Values estimated by a neural network for real and hypothetical materials:

compound & method & band offset VBM(CdSe) − VBM(SrO) [eV] \\
\hline
cubic CdSe(111)A on cubic SrO(100) & ML-r²SCAN+rVV10 with HSE06 band edges & 1.00 \\